- a-ZrO2/crystalline TiCoC2 interface, interfacial oxygen 4.5 nm⁻²: ML-r2SCAN (remark: a learned potential made the glass; this method failed a lab check) effective workfunction Φ_eff 3.87 eV
- CdSe (P3221), Cd and Se on each other's sites, charge: 0: ML-r2SCAN+rVV10 E_f (close antisite pair) 3.69 eV
- film of a-Nd0.6Al0.4O1.29N0.14 on monolayer WSe2: ML-r2SCAN with hybrid band edges (remark: a learned potential made the glass; this method failed a lab check; 4f levels left out) electron injection barrier 2.54 eV
- Ag5Bi2Al (Pbam), (110) surface: an ML model of the study of adsorption in HSE06 (starting from r2SCAN's structures) adsorption energy E_ads of H at the HSE06 level 0.09 eV
- magnesium zirconate (R3c, No. 161), vacancy-mediated Mg self-diffusion, ion charge: 2, path: the easiest: ML-r2SCAN on a learned potential's paths migration barrier 2.66 eV
- Ba(110)/YF3(010) (β-YF3 type): ML-r2SCAN+rVV10 (remark: this method failed a lab check) separation work 0.48 J m⁻²
- antimony (R-3m, No. 166), phosphorus dissolved at low concentration: ML-r2SCAN+rVV10 impurity solution energy relative to its pure element 0.44 eV
- copper (I-43m, No. 217), tungsten dissolved at low concentration: ML-r2SCAN impurity solution energy relative to its pure element 2.48 eV
- iron metagermanate (C2/c, No. 15): ML-r2SCAN+U and HSE06 static dielectric constant ε_0 8.8
- Ba2FeIr3S2O15 (P21, No. 4): ML-r2SCAN+U hole effective mass m_p* 10.7 m_e
- Ni15CuAl4 (P4/mmm, No. 123): ML-r2SCAN E_f -0.32 eV/atom
- ScW2C3 (Cmmm), (130) surface: ML-PBEsol work function 3.96 eV
- diamond(111) contacted by YIr: ML-r2SCAN interface energy 2.74 J m⁻²
- Im-3m Mo(111) on Cmc21 Rb2S3(010), fit 4: ML-r2SCAN+rVV10 with HSE06 band edges (remark: this method failed a lab check) n-SBH 0.76 eV
- Ta2MnAl3 (P63/mmc, No. 194): ML-r2SCAN bulk modulus B_0 161 GPa
- Mn2W(CN)8 (I4/mcm, No. 140): ML-r2SCAN static dielectric constant ε_0 5.07
- (111)-oriented magnesium pyrophosphate surface (C2/m, No. 12), from the bulk band edges: ML-HSE06 IP 8.81 eV
- AlAsSb (56.25% Sb)/Al0.75Ga0.25As0.625Sb0.375 interface on GaAs(001): ML-HSE06 with spin–orbit coupling (remark: this method failed a lab check) CBO (Al0.75Ga0.25As0.625Sb0.375 relative to AlAs0.4375Sb0.5625) 0.15 eV
- tetragonal InGaAs2(100) [zincblende (110)] deposited on orthorhombic ScGe(010): ML-r2SCAN+rVV10 (remark: this method failed a lab check) ideal work of separation (W_sep) 1.39 J m⁻²
- (0001)-oriented Ti2NSb surface (P63/mmc, No. 194): an ML model of the study of adsorption in HSE06+D4 (starting from r2SCAN's structures) HSE06+D4 adsorption energy of oxygen -2.13 eV
- ZnSe(110) contacted by Nb5Te4: ML-r2SCAN with HSE06 band edges (remark: this method failed a lab check) n-SBH 1.01 eV
- Co3O2F2 (Cmc21, No. 36): ML-r2SCAN G-modulus 42.1 GPa
- NiPdPtAg (P4/nmm): ML-HSE06 estimated E_gap 0.00 eV
- Zr4CuAl (I422, No. 97): ML-r2SCAN E_f -0.23 eV/atom
- amorphous Ta2O5/Y2O3-doped SiO2 (9.1 mol% Ta2O5 and 4.5 mol% Y2O3): ML-HSE06 (remark: a learned potential made the glass) estimated gap with tail states 5.36 eV
- Ba2Sr2Pa2Cd2Pb3Se14 (Cmcm): ML-r2SCAN+rVV10 electron effective mass m* 9.2 m_e
- K2LiGa3F12 (R-3m), F vacancy: ML-r2SCAN with HSE06 band edges (remark: further charges may be stable) charge-state transition level (0/+) referenced to the VBM 6.11 eV
- CsCu4S3 (P4/mmm, No. 123): ML-r2SCAN G-modulus 22.1 GPa
- CoAl(110)/Na2O(111) (antifluorite type): ML-r2SCAN+rVV10 with HSE06 band edges n-SBH 2.61 eV
- Ca2OBr2 (Pnma), (101) surface, from the bulk band edges: ML-r2SCAN IP 6.51 eV
- GaAsSb (50% Sb)/In0.0625Al0.9375As0.75Sb0.25 interface on InP(001): ML-HSE06 with spin–orbit coupling (remark: this method failed a lab check) VBO (GaAs0.5Sb0.5 relative to In0.0625Al0.9375As0.75Sb0.25) 0.57 eV
- a-HfO2-CaO (39 mol% CaO, balance HfO2): ML-r2SCAN+rVV10 (remark: a learned potential made the glass) density 7.07 g/cc